AgCd2GaS4 (Pmn21)
functional: ML-r2SCAN shifted to the HSE06 gap
long-wavelength birefringence: 0.027

NaYb(OH)2Br2 (P-1)
functional: ML-r2SCAN shifted to the HSE06 gap
long-wavelength birefringence: 0.06

BaCa2P2O8 (R-3)
functional: ML-r2SCAN shifted to the HSE06 gap
long-wavelength birefringence: 0.007

TiFe2SrBa2O8 (P4/mmm)
functional: ML-r2SCAN+U shifted to the HSE06 gap
long-wavelength birefringence: 0.026

TlKSiSeS2 (Cc)
functional: ML-r2SCAN+rVV10 shifted to the HSE06 gap
long-wavelength birefringence: 0.14

NaLaSiS4 (P21)
functional: ML-r2SCAN shifted to the HSE06 gap
long-wavelength birefringence: 0.06

TaLi6CsO6 (R-3m)
functional: ML-r2SCAN shifted to the HSE06 gap
long-wavelength birefringence: 0.03

Si5H13Cl3N2Cd (C2/m)
functional: ML-r2SCAN+rVV10 shifted to the HSE06 gap
long-wavelength birefringence: 0.05

MoMnBaO6 (P312)
functional: ML-r2SCAN+U shifted to the HSE06 gap
long-wavelength birefringence: 0.17

ordered BaTe0.5S0.5 (P4/mmm)
functional: ML-r2SCAN+rVV10 shifted to the HSE06 gap
long-wavelength birefringence: 0.007

Tl3KCs2Cl6 (C2/m)
functional: ML-r2SCAN+rVV10 shifted to the HSE06 gap
long-wavelength birefringence: 0.008

WNa3O4F (Pnma)
functional: ML-r2SCAN shifted to the HSE06 gap
long-wavelength birefringence: 0.017

Co2XeF10 (P-1)
functional: ML-r2SCAN+U+rVV10 shifted to the HSE06 gap
long-wavelength birefringence: 0.26

GeTiO4 (P1)
functional: ML-r2SCAN shifted to the HSE06 gap
long-wavelength birefringence: 0.11

Ag3Li2K4As11S2 (Cmcm)
functional: ML-r2SCAN+rVV10 shifted to the HSE06 gap
long-wavelength birefringence: 0.22

Sm3Si2O8Cl (C2/c)
functional: ML-r2SCAN shifted to the HSE06 gap
long-wavelength birefringence: 0.026